Neural-network predictions for materials that may not exist (not simulated directly):

Calculations on a neutral missing tin atom in USn$_{3}$ (space group P6$_{3}$/mmc) (tin chemical potential at its upper limit) with ML-r2SCAN yield a total moment difference (final − initial) of 0.03 Bohr magnetons.